ML-r2SCAN+U and HSE06 predicts that monoclinic FeH2P3O10 (space group #14) has a low-frequency dielectric constant of 6.2.
ML-r2SCANh predicts that monoclinic CrDyGeO5 (space group #15) has a low-frequency dielectric constant of 13.
ML-r²SCAN predicts that cubic Ga3AlNa4Si4 (space group #216) has a low-frequency dielectric constant of 23.
ML-HSE06 gives CaWO4 (space group I41/a) a low-frequency dielectric constant of 10.
ML-r²SCAN gives CaY2O4 (space group Fd-3m) a low-frequency dielectric constant of 13.
ML-r²SCAN predicts that K2OsCdH6 (space group P-3m1) has a low-frequency dielectric constant of 8.
ML-r²SCAN predicts that Mg7Sc16TeSe30 (space group Cm) has a low-frequency dielectric constant of 17.
ML-r2SCAN and r2SCAN+rVV10 gives hexagonal NdCsTe2 (space group #194) a low-frequency dielectric constant of 12.
ML-r2SCANh gives tetragonal Ba3SiSe5 (space group #140) a low-frequency dielectric constant of 15.
ML-r²SCAN predicts that KAgO (space group I4/mmm) has a low-frequency dielectric constant of 5.9.
ML-HSEsol predicts that orthorhombic SnCs2Sb2 (space group #72) has a low-frequency dielectric constant of 10.
ML-r²SCAN gives cubic TaAu3S4 (space group #215) a low-frequency dielectric constant of 7.